The numbers that follow are not calculations or measurements: all are machine-learned estimates of what the specified method would give. Some random noise has been added.

The short answer is that the estimated HSE06 neutral complex binding energy for the nearest-neighbour pair of one S atom in place of a host Ge atom and the B_i defect in Ge (Fd-3m) is about 3.2 eV.
The estimated r2SCAN relaxed separation work (lower of the values for leaving the impurity on the film or on the substrate) for W(110) on B-ended aluminium diboride-type HfB2(0001) with 5.9e14 atoms/cm² of C where the two meet (remark: not checked against measurements) is 3.2 J/m².
In estimated r2SCAN, the relaxed work of separation (impurity left on the energetically preferred surface) associated with the interface between Rh(111) and rutile-type TiO2(110) containing 6.5e14 B atoms per square centimetre (remark: not checked against measurements) is about 1.7 J/m2.
The table lists the estimated HSE06 neutral binding energy (referenced to the two isolated neutral defects, positive if pairing is favoured) for the nearest-neighbour pair of one Ru atom in place of a host Ge atom and Sb at a site normally held by Ge in Ge (Fd-3m) as about 1.1 eV.
For an interface between VGe2 and Ge(110) containing substitutional B on the Ge site (remark: an idealized interface), the bulk-to-interface segregation energy at the estimated r2SCAN level of theory is -0.1 eV.
If you need the film-substrate work of separation (including relaxation, with the impurity remaining on the surface where it is more stable) for Ta(110)/baddeleyite-type HfO2(001) with S at 5.1 atoms per nm² between film and substrate (remark: this method failed a lab check: a work of adhesion's change between two substrates), estimated r2SCAN+rVV10 gives 0.99 J/m2.
For an interface between Na and Si(001) containing Cl at an interstitial site (remark: an idealized interface), the estimated r2SCAN bulk-to-interface transfer energy (dopant energy at the best interface site minus that in the semiconductor) is -6.64 eV.
For 3C-SiC in which the C vacancy has captured the W_i defect, we find the estimated HSE06 binding energy (neutral pair relative to its separate neutral parts, positive if bound) to be about 4.7 eV.
Density functional theory with estimated HSE06 puts the interstitial detachment energy (cost of moving the added interstitial far from the cluster, all species neutral) for an extra S atom between lattice sites bound to a dopant-vacancy complex of composition Ge4V in silicon at 4.40 eV.
If you need the work of separation (relaxed separated slabs minus the joined interface, per unit area, with the impurity on its preferred side) for Pt(111) in contact with PtCoO2(01-12) (delafossite structure) across an interface containing Si at a dose of 1.9e14 cm^-2 (remark: not checked against measurements), estimated r2SCAN gives 1.81 J/m².
For the Mo_i defect added to the vacancy-dopant cluster As2V in Si (remark: all defects neutral), the stepwise interstitial binding energy expected from estimated HSE06 is 2.6 eV.
Our estimated HSE06 estimate of the trap binding energy (last interstitial only, all species neutral, positive if trapped) for a single SeV defect in silicon after capturing an extra Zr atom between lattice sites is 3.02 eV.
The estimated r2SCAN+rVV10 result for the relaxed film-substrate work of separation of AgMg(110) bonded to TiSi-ended Ti5Si3(10-11) (Mn5Si3 structure) with F at 3.3 atoms per nm² in between (remark: this method has passed no lab check, and failed one on pairs that react) is 1.9 J/m².
Note that the estimated HSE06 sequential binding energy (energy with which the preformed neutral cluster holds one further neutral interstitial) for a vacant site bordered by three C in substitutional positions in germanium after capturing one Mo atom in an interstitial position is about 4.7 eV.
